Surrogate-model predictions for materials that may not exist.

[ML-r²SCAN with HSE06 band edges] Zr₂Ni/ZnO(101̄0) (remark: this method failed a lab check): electron barrier = -0.25 eV
[ML-r²SCAN and r²SCAN+rVV10] monoclinic Ra₄TeOS₂ (P2/m, #10): static dielectric constant = 16.4
[ML-DFT-r2SCAN] orthorhombic GdAgO₃ (Pnma, #62), at 300 K: isotopically pure lattice thermal conductivity = 6.4 W/(m K)
[ML-r²SCAN+rVV10] rhombohedral Sb₂GeTe₄ (R3̄m, #166), neutral vacant Te site, Te-rich: formation energy = 1.58 eV
[ML-DFT-r2SCAN] non-crystalline Si₄₅C₄₅H₁₀ (2.402 g/cm3) (remark: a learned potential made the glass): static dielectric constant = 10.4
[ML-DFT-HSE06] amorphous Se oxynitride with 36% N (remark: a learned potential made the glass): estimated gap with tail states = 3.16 eV
[ML-DFT-r2SCAN] triclinic CeTlN₂ (P1̄, #2): formation energy = -0.67 eV per atom
[ML-r²SCAN+rVV10 with HSE06 band edges] BaMg₂P₂(101̄1) (P3̄m1)/Cu₂CdSiTe₄(001) (I4̄2m): valence offset (film less substrate) = -0.03 eV